The (111) surface of Fe4Ni7Pt (P1) was studied in ML-r2SCAN, where its specific surface energy equals 2.32 J m⁻².
Within ML-r2SCAN with HSE06 band edges, a silicon substitutional on indium in InAl2P3 (Cc, no. 9) (at the allowed chemical potentials that minimize its formation energy) (remark: further charges may be stable) is found to have a ΔHf (EF = E_VBM + Eg/2) of 0.13 eV.